Predictions of a model fitted to DFT (not calculations).

When Pm-3m CsBr(110) on P42/mnm Bi2MgO6(110) is calculated with ML-r2SCAN+rVV10 (remark: this method failed a lab check), the work of separation per unit area is 0.60 J/m².